Task: estimate the ML-r²SCAN with HSE06 band edges result for S on O's site in Ca2MgWO6 (P21/c) (remark: further charges may be stable).
Answer: transition level above valence band (+1/0) 1.8 eV

Task: estimate the ML-DFT-r2SCAN result for dilute-limit Mo incorporation in fcc Cu.
Answer: heat of solution from its element 2.0 eV

Q: What does ML-r²SCAN with HSE06's shift give for amorphous 39B₂O₃·29K₂O·17P₂O₅·15Na₂O (remark: a learned potential made the glass; this method failed a lab check)?
A: The estimated Tauc gap is 6.4 eV.

Task: estimate the ML-DFT-HSE06 result for RbK4At5 (Immm).
Answer: estimated band gap 3.9 eV

Task: estimate the ML-DFT-r2SCAN result for the NaGaH₄(213) surface (I4₁/a).
Answer: surface energy 0.2 J/m2

Task: estimate the ML-DFT-r2SCAN result for Zr6Mn6SiGeP4 (I-4).
Answer: shear modulus 89 GPa

Q: What does ML-r²SCAN with HSE06 band edges give for NbZn₃ in contact with SiGe(100) (remark: this method failed a lab check)?
A: The electron barrier is 0.6 eV.

Task: estimate the ML-r²SCAN+rVV10 with HSE06 band edges result for P4₂/mbc PdSe(001) deposited on P4/nmm LaCuOS(102).
Answer: valence offset (film less substrate) -0.1 eV

Task: estimate the ML-r²SCAN+rVV10 result for amorphous 49ZnO·25.5GeO₂·23.5WO₃·2Ga₂O₃ (remark: a learned potential made the glass).
Answer: Young's modulus 62 GPa

Q: What does ML-DFT-r2SCAN give for WN₃Pt₁₂ (P4/mmm)?
A: The estimated band gap is 0.0 eV.

Q: What does ML-r²SCAN+rVV10 give for Mo(110) on Sr2TiO4(001) (K2NiF4 structure) (remark: this method failed a lab check)?
A: The work of separation is 1.2 J/m².

Task: estimate the ML-r²SCAN+U+rVV10 result for Zr₄PtO₈ (C2).
Answer: formation energy -3.3 eV/atom